Neural-network predictions for possibly hypothetical materials (not first-principles results):

Task: estimate the ML-DFT (r2SCAN) result for Nb5C4O (R-3m).
Answer: shear modulus 141 GPa

Task: estimate the ML-DFT (r2SCAN) result for U<sub>2</sub>BaO<sub>6</sub> (No. 123).
Answer: shear modulus 66 GPa

Task: estimate the ML-DFT (r2SCAN) result for Au<sub>6</sub>Pd<sub>6</sub>CuIn<sub>2</sub>Cr (No. 12).
Answer: shear modulus 38.0 GPa

Q: What does ML-DFT (r2SCAN) give for HoFe6Ge6 (P-3)?
A: The shear modulus is 74 GPa.

Task: estimate the ML-DFT (r2SCAN) result for Zn<sub>3</sub>Pd<sub>8</sub>La<sub>3</sub> (No. 12).
Answer: shear modulus 30.7 GPa

Task: estimate the ML-DFT (r2SCAN) result for Pd<sub>5</sub>Ga<sub>3</sub>Sc<sub>3</sub>Zr<sub>15</sub> (No. 12).
Answer: shear modulus 41.4 GPa

Task: estimate the ML-DFT (r2SCAN) result for RhPdSbO<sub>6</sub> (No. 163).
Answer: shear modulus 92 GPa

Q: What does ML-DFT (r2SCAN) give for TaZrBiO<sub>6</sub> (No. 163)?
A: The shear modulus is 68 GPa.

Task: estimate the ML-DFT (r2SCAN) result for RuWB2 (Pmc21).
Answer: shear modulus 162 GPa

Task: estimate the ML-DFT (r2SCAN) result for Al<sub>9</sub>Cu<sub>3</sub>Y<sub>2</sub> (No. 15).
Answer: shear modulus 69 GPa

Q: What does ML-DFT (r2SCAN) give for AgPdZr<sub>4</sub> (No. 65)?
A: The shear modulus is 44.8 GPa.

Q: What does ML-DFT (r2SCAN) give for Sc2HfTiIr4 (P-62m)?
A: The shear modulus is 78 GPa.